Neural-network predictions for materials that may not exist:

We ran ML-r2SCAN on amorphous Ge15Hf5S71Te9 (remark: a learned potential made the glass) and found that its static relative permittivity is 7.8. When amorphous 78HfO2·22SiO2 is calculated with ML-r2SCAN (remark: a learned potential made the glass), the static relative permittivity is 14.7. We ran ML-r2SCAN on amorphous 34.2Ta2O5-45.6SnO2-20.1ZnO (mol%) (remark: a learned potential made the glass) and found that its static relative permittivity is 16.5. When amorphous P66Mg34 oxide is calculated with ML-r2SCAN (remark: a learned potential made the glass), the static relative permittivity is 5.43. When amorphous Hf75Mo25 at 2.384 g/cm³ is calculated with ML-r2SCAN (remark: a learned potential made the glass), the static relative permittivity is 17.2. We ran ML-r2SCAN on amorphous Si0.88Ba0.09Zn0.03O0.578N0.868 (remark: a learned potential made the glass) and found that its static relative permittivity is 8.1. When amorphous Si70N30 (2.442 g/cm3) is calculated with ML-r2SCAN (remark: a learned potential made the glass), the static relative permittivity is 13.7. We ran ML-r2SCAN on amorphous 51SiO2-49GeO2 (mol%) (remark: a learned potential made the glass) and found that its static relative permittivity is 4.56. We ran ML-r2SCAN on amorphous 86.9B2O3-13.1GeO2 (mol%) (remark: a learned potential made the glass) and found that its static relative permittivity is 3.67. We ran ML-r2SCAN on amorphous Al0.64Bi0.13La0.13Hf0.1O1.07N0.32 (remark: a learned potential made the glass) and found that its static relative permittivity is 14.9. When amorphous 56.1HfO2-24.5Nb2O5-19.4P2O5 (mol%) is calculated with ML-r2SCAN (remark: a learned potential made the glass), the static relative permittivity is 13.2. When amorphous C29H71 at 1.435 g/cm³ is calculated with ML-r2SCAN (remark: a learned potential made the glass), the static relative permittivity is 3.79. When amorphous Al21Zn21Te58 is calculated with ML-r2SCAN (remark: a learned potential made the glass), the static relative permittivity is 13.8. When amorphous Zn52In29Ga19 oxide is calculated with ML-r2SCAN (remark: a learned potential made the glass), the static relative permittivity is 13.6. We ran ML-r2SCAN on amorphous AlO0.543N0.638 (remark: a learned potential made the glass) and found that its static relative permittivity is 9.5. When amorphous Al0.76Si0.16B0.08O0.891N0.459 is calculated with ML-r2SCAN (remark: a learned potential made the glass), the static relative permittivity is 8.4. We ran ML-r2SCAN on amorphous 47.5GeO2-39.5SiO2-13B2O3 (mol%) (remark: a learned potential made the glass) and found that its static relative permittivity is 4.49. When amorphous In73N27 (2.551 g/cm3) is calculated with ML-r2SCAN (remark: a learned potential made the glass), the static relative permittivity is 22.1. When amorphous Sb26Ge21As8Se45 is calculated with ML-r2SCAN (remark: a learned potential made the glass), the static relative permittivity is 20.9. When amorphous Ti48Te31N21 oxide is calculated with ML-r2SCAN (remark: a learned potential made the glass), the static relative permittivity is 22.8. We ran ML-r2SCAN on amorphous Te60Pb40 oxide (remark: a learned potential made the glass) and found that its static relative permittivity is 21.5. When amorphous 26.5Ga2O3-25In2O3-24.2SnO2-24.2ZnO (mol%) is calculated with ML-r2SCAN (remark: a learned potential made the glass), the static relative permittivity is 14.1. We ran ML-r2SCAN on amorphous 71TiO2-24.5La2O3-4.5Ta2O5 (mol%) (remark: a learned potential made the glass) and found that its static relative permittivity is 25.7. When amorphous W43Al31La13Cu13 oxynitride with 41% N is calculated with ML-r2SCAN (remark: a learned potential made the glass), the static relative permittivity is 15.6.